Values estimated by a neural network for materials that may not exist (not first-principles results):

With ML-DFT (r2SCAN), we obtain for Sr13Al9Sn6Pd6Rh3 (P1, #1) a cohesive energy of 3.9 eV/atom.
With ML-DFT (r2SCAN), we obtain for Li4Ca2TiMnO8 (P3_121, #152) a cohesive energy of 5.3 eV/atom.
Calculations on ScBe2Al4 (I4/mmm, #139) with ML-DFT (r2SCAN) yield a cohesive energy of 3.8 eV/atom.
Calculations on S8Mg (I4/mmm) with ML-DFT (r2SCAN) yield a cohesive energy of 3.0 eV/atom.
With ML-DFT (r2SCAN), we obtain for RaSrMgWO6 (F-43m, #216) a cohesive energy of 6.0 eV/atom.
Calculations on Mn4CuAu2Zn (R-3m, #166) with ML-DFT (r2SCAN) yield a cohesive energy of 3.4 eV/atom.
Calculations on BaSr3Li4P4 (P4/mmm, #123) with ML-DFT (r2SCAN) yield a cohesive energy of 3.4 eV/atom.
Calculations on Sr2SeO5 (Pnma) with ML-r²SCAN+rVV10 yield a cohesive energy of 4.8 eV/atom.
Calculations on SrBaGe (P-62m, #189) with ML-DFT (r2SCAN) yield a cohesive energy of 3.2 eV/atom.
With ML-DFT (r2SCAN), we obtain for Zn12AuBi3 (P4/mmm, #123) a cohesive energy of 1.7 eV/atom.
Calculations on CaGa2Gd2O7 (R32, #155) with ML-DFT (r2SCAN) yield a cohesive energy of 5.9 eV/atom.
Calculations on Na2CdSiSe4 (I-42m, #121) with ML-DFT (r2SCAN) yield a cohesive energy of 3.1 eV/atom.
Calculations on Ge2WS7 (P2) with ML-DFT (r2SCAN) yield a cohesive energy of 4.1 eV/atom.
Calculations on Pb5O4 (Pbcm) with ML-r²SCAN+rVV10 yield a cohesive energy of 4.0 eV/atom.
With ML-r²SCAN+rVV10, we obtain for AsPtO (P4/nmm, #129) a cohesive energy of 4.6 eV/atom.
With ML-DFT (r2SCAN), we obtain for Te4Mo6S2O3 (R-3m, #166) a cohesive energy of 4.7 eV/atom.
With ML-DFT (r2SCAN), we obtain for ordered Ba0.4Ca0.6 (Ibam, #72) a cohesive energy of 2.0 eV/atom.
Calculations on LaNi3Y9 (R32, #155) with ML-DFT (r2SCAN) yield a cohesive energy of 4.4 eV/atom.
With ML-DFT (r2SCAN), we obtain for Cr3O4 (P-3) a cohesive energy of 5.4 eV/atom.
With ML-DFT (r2SCAN), we obtain for MnAu2Ga4 (P4/mmm, #123) a cohesive energy of 3.2 eV/atom.
With ML-r²SCAN+rVV10, we obtain for Ba2Al3CuGeC5 (C2/m, #12) a cohesive energy of 5.4 eV/atom.
Calculations on ZrSnGe2O7 (C2, #5) with ML-DFT (r2SCAN) yield a cohesive energy of 5.5 eV/atom.
Calculations on Sr10Dy2Tm3Pa5O30 (Fm-3m) with ML-DFT (r2SCAN) yield a cohesive energy of 6.7 eV/atom.
Calculations on Sc2Al3CuPd4Rh3 (I-4m2, #119) with ML-DFT (r2SCAN) yield a cohesive energy of 5.1 eV/atom.
Calculations on Y2Ca3N12 (Aea2, #41) with ML-DFT (r2SCAN) yield a cohesive energy of 5.0 eV/atom.
Calculations on BaSrHf2Cu10Au10 (Cmmm, #65) with ML-DFT (r2SCAN) yield a cohesive energy of 4.1 eV/atom.
Calculations on Be2H2Te (I-42d) with ML-DFT (r2SCAN) yield a cohesive energy of 3.1 eV/atom.
With ML-DFT (r2SCAN), we obtain for YTiIrAu (F-43m, #216) a cohesive energy of 5.5 eV/atom.
With ML-DFT (r2SCAN), we obtain for ZrTi2Ir3Rh3 (Pnma, #62) a cohesive energy of 6.7 eV/atom.
Calculations on Ba2Ga3Al4Sn (P-4m2, #115) with ML-DFT (r2SCAN) yield a cohesive energy of 3.4 eV/atom.
With ML-DFT (r2SCAN), we obtain for CrBi6Al2 (Fmmm, #69) a cohesive energy of 2.6 eV/atom.
Calculations on Tb5Ni2Bi (I4/mcm, #140) with ML-DFT (r2SCAN) yield a cohesive energy of 4.6 eV/atom.